Machine-learning estimates for known or invented materials

Task: estimate the ML-r2SCAN meta-GGA result for Hg2TeS [P3m1].
Answer: plasma frequency ωp 0.39 eV

Q: What does ML-r2SCAN meta-GGA give for a neutral Au vacancy in Au3O2 [P-3m1] (Au-rich)?
A: The ΔEf is 0.37 eV.